A fitted model's guesses for real and hypothetical materials (not simulated directly).

With ML-r2SCAN+rVV10, we obtain for PbPO3Hg in P21/c, no. 14 (remark: without LO-TO splitting) a highest zone-center phonon of 1103 cm⁻¹.
Calculations on the (109) surface of TiTbGe2 in Immm, no. 71 with ML-r2SCAN yield a surface energy of 1.22 J/m².
Calculations on amorphous Fe82B9N9 with ML-r2SCAN (remark: a learned potential made the glass) yield a density of 7.33 g/cm³.
Calculations on a β-(InxGa1−x)2O3 (x = 0.25)/β-AlGaO3 heterostructure, pseudomorphic on β-Ga2O3(001) with an ML model of a dielectric-dependent hybrid + spin-orbit coupling (remark: this method failed a lab check) yield an electron barrier from the first layer into the second of 1.24 eV.
With ML-r2SCAN, we obtain for amorphous SiO2/HfO2 with a mixed-oxide dipole layer (75% Ga, 25% In) (remark: a learned potential made the glass; this method failed a lab check; the HfO2 is largely crystalline) a threshold shift of 0.047 V.
With ML-r2SCAN, we obtain for ErAs on F-terminated diamond(111) an interface energy of -4.92 J/m².
Calculations on a neutral tungsten monovacancy in tungsten diarsenide in Pnnm, no. 58 (W-rich) with ML-r2SCAN yield a formation energy of 1.90 eV.
With ML-r2SCAN, we obtain for Al5AgPdSr in Imm2, no. 44 a plasma frequency of 5.15 eV.
Calculations on Al2CuAg in Cmcm, no. 63 with ML-r2SCAN yield a phonon-limited resistivity at 300 K of 8.3 μΩ cm.
With ML-r2SCAN, we obtain for monostrontium ruthenate in Pnma, no. 62 a mean linear thermal expansion at 300 K of 8.2 ppm/K.
With ML-r2SCAN+U, we obtain for TaTiCa2O6 in C2/m, no. 12 (remark: without LO-TO splitting) a highest zone-center phonon of 802 cm⁻¹.
Calculations on the (103) surface of CuFe2Zr in I4/mmm, no. 139 with ML-r2SCAN yield a work function of 3.85 eV.